Approximate values: calculated results with some random noise added.

The energy relative to the main interface site (in place of Ga, in the second atomic layer of Al0.25Ga0.75As) for interfacial Mg occupying Al or Ga lattice sites in the Al0.25Ga0.75As/GaAs(001) heterostructure (1.56×10¹⁴ cm⁻²), according to approximate DFT-HSE06, is about -0.01 eV.
Q: What is the approximate r2SCAN (VASP, on a learned potential's structure, coarse mesh) segregation energy per defect for the (11-21) grain boundary of Ru interstitially co-doped with O at site 1 and C at site 3? A: -0.4 eV.
With approximate DFT-HSE06, the migration barrier (within the (0 0 1) plane) for migration of the Al interstitial in hexagonal lanthanum(III) oxide (triply positive) (remark: The lowest form distorts the whole of the smaller supercell, so paths through it had only the larger one's lighter search; The lowest form's or the saddle's largest moves, in the smaller cell and then in HSE06, add up to over 0.8 Å, so HSE06's value is less sure) is about 1.13 eV.
The work of separation for P6/mmm HfB2(11-20) on Pnnm Zr2Se(100), according to approximate r2SCAN+rVV10, is about 3.5 J/m².
The approximate DFT-HSE06 number for the binding energy (positive if they attract) (Sb_Si(+1) + Sn_Ge(0) → Sb_Si–Sn_Ge(+1)) of Sb on Si's site next to Sn on Ge's site in zinc-blende SiGe (F-43m, an ordered alloy) (remark: Sn_Ge(0) can rearrange into a lower defect) is about -0.29 eV.
The approximate r2SCAN+rVV10 with HSE06 band edges prediction for the electron barrier of a Ta2C(0001) contact on KPrS2(0001) (remark: this method failed a lab check: a barrier's change between two metals on one substrate; 4f levels left out) is 2.85 eV.
For a system consisting of BaAgSb(10-12) covered by Ba3P14(10-1), the approximate r2SCAN+rVV10 with HSE06 band edges valence offset (film less substrate) is -2.27 eV.
With the approximate r2SCAN (VASP, on a learned potential's structure, cutoff ev: 450, mesh ang: 32) functional, the segregation energy per defect for a Σ = 13 (510) CSL boundary in copper (second configuration) containing an impurity atom of oxygen in interstice 2 works out to -1.13 eV.
[approximate DFT-r2SCAN] The upper bound on the migration barrier (within the (0 1 0) plane) for P migration by the interstitial mechanism in HfO2 (Pca21, polar orthorhombic, charge -1) is 1.0 eV.
Our approximate r2SCAN with HSE06 band edges estimate of the hole barrier for Au3In on In2AsP(001) (remark: this method failed its lab check) is 0.95 eV.
Approximate DFT-r2SCAN | migration of the Cr interstitial in tetragonal stannous oxide (net charge 0, unpaired electrons: 2) (remark: At the lowest form or the saddle a carrier is only weakly bound, and spreads over much of the supercell; If the spin changes on the way, to 4 unpaired electrons, the barrier in r2SCAN in the smaller cell could be as low as 1.52 eV) | upper bound on the migration barrier (in all three dimensions) | about 2.6 eV
We report the approximate DFT-HSE06 transition level above valence band (0/-1) for the Be_Ga-Fe_Ga associate in monoclinic gallia as about 1.0 eV.
For reference, the approximate DFT-HSE06 transition level below conduction band (0/-1) for a V_W center in 2H-tungsten diselenide is about 1.22 eV.
We report the approximate r2SCAN+rVV10 with HSE06 band edges valence offset (film less substrate) for LaAsTe(001) covered by trigonal Si3N4(10-10) as about -2.43 eV.
At the approximate DFT-r2SCAN level, the shift of the band offsets (In0.5Al0.5P less In0.5Ga0.5P) for the In0.5Al0.5P/In0.5Ga0.5P(001) heterojunction with an interfacial O_P defect (1.55×10¹⁴ cm⁻²) is about 0.01 eV.
Going by approximate HSE06 + SOC, the electron barrier from the first layer into the second for Al0.0625Ga0.9375P/GaP0.875Sb0.125 on In0.0625Al0.9375P(110) should be 0.15 eV.
For Sn on Ga's site next to a vacancy of N in wurtzite GaN (P63mc), the binding energy (positive if they attract) (between neutral defects) expected from approximate DFT-HSE06 is about 2.0 eV.
Based on approximate r2SCAN+rVV10 with HSE06 band edges, the conduction offset (film less substrate) for La2O2Te(103) covered by YNiSb(110) is estimated at about -0.6 eV.
